According to ML-DFT (r2SCAN), Pt3InCdAl [I4/mmm, No. 139] has a plasma frequency of 6.55 eV.
At the ML-DFT (r2SCAN) level, Ni2Au2Hf [I4/mmm, No. 139] shows a plasma frequency of 4.44 eV.
At the ML-DFT (r2SCAN) level, CoCu4IrPd10 [I4/mmm] shows a plasma frequency of 4.28 eV.
At the ML-DFT (r2SCAN) level, Zr6Al2Zn3Si5Rh4 [I4mm, No. 107] shows a plasma frequency of 2.38 eV.
According to ML-DFT (r2SCAN), Zr3Al2Ir4Pd3 [P31m] has a plasma frequency of 3.15 eV.
According to ML-DFT (r2SCAN), Ni3PdPt2 [P4/mmm] has a plasma frequency of 6.45 eV.
According to ML-DFT (r2SCAN), Mg3CaLi9 [C2/m, No. 12] has a plasma frequency of 5.24 eV.
According to ML-DFT (r2SCAN), ScMgGe2 [P4/mmm] has a plasma frequency of 7.32 eV.
According to ML-DFT (r2SCAN), Bi2Co3S2 [C2/m, No. 12] has a plasma frequency of 2.20 eV.
At the ML-DFT (r2SCAN) level, Sn4Ni4NbCe [C2, No. 5] shows a plasma frequency of 1.93 eV.
According to ML-DFT (r2SCAN), CaAu4In5 [C2/m] has a plasma frequency of 5.14 eV.
At the ML-DFT (r2SCAN) level, AlCuPdSn [F-43m, No. 216] shows a plasma frequency of 6.79 eV.
According to ML-DFT (r2SCAN), LaCrZn5 [P4/mmm] has a plasma frequency of 3.79 eV.
According to ML-DFT (r2SCAN), Te2NbV [F-43m, No. 216] has a plasma frequency of 1.37 eV.
At the ML-DFT (r2SCAN) level, Ni2RhPt [I-4m2] shows a plasma frequency of 5.60 eV.
At the ML-r²SCAN+U level, KV2(P2O7)2 [P-1] shows a plasma frequency of 0.45 eV.
According to ML-DFT (r2SCAN), Sc4Si3Ge2B4Te3S [P-6m2, No. 187] has a plasma frequency of 3.03 eV.
According to ML-DFT (r2SCAN), Ga2InNi3 [P-3m1, No. 164] has a plasma frequency of 6.36 eV.
At the ML-DFT (r2SCAN) level, Au2BaAs2 [C2/m, No. 12] shows a plasma frequency of 3.13 eV.
At the ML-DFT (r2SCAN) level, Pd4Sc2Si5 [Ibam, No. 72] shows a plasma frequency of 2.92 eV.
At the ML-DFT (r2SCAN) level, Al8Mg3DyCa5Li9 [Amm2, No. 38] shows a plasma frequency of 3.09 eV.
According to ML-DFT (r2SCAN), Zn4Au4La3 [Immm, No. 71] has a plasma frequency of 3.90 eV.
At the ML-DFT (r2SCAN) level, SnAu6Mg2 [C2/m, No. 12] shows a plasma frequency of 6.23 eV.
At the ML-DFT (r2SCAN) level, ScBaS2 [R-3m, No. 166] shows a plasma frequency of 3.99 eV.
According to ML-DFT (r2SCAN), Zn2Ir5Ag [Immm, No. 71] has a plasma frequency of 4.86 eV.
At the ML-r²SCAN+rVV10 level, Pd5Te3 [Cmcm, No. 63] shows a plasma frequency of 3.61 eV.
According to ML-DFT (r2SCAN), Al2CuSrSi [I4mm, No. 107] has a plasma frequency of 4.19 eV.
According to ML-DFT (r2SCAN), Ga2Mg4As [R-3m, No. 166] has a plasma frequency of 4.77 eV.
According to ML-DFT (r2SCAN), La2Au [C2/m] has a plasma frequency of 3.01 eV.
According to ML-r²SCAN+rVV10, S5SbTe4 [I4/mmm, No. 139] has a plasma frequency of 5.66 eV.
At the ML-DFT (r2SCAN) level, Cu4Hf2ScB4 [P-4m2, No. 115] shows a plasma frequency of 3.69 eV.
According to ML-r²SCAN, from the Fermi surface, AlPd18Se38 [P-3, No. 147] has a mean plasma frequency of 1.77 eV.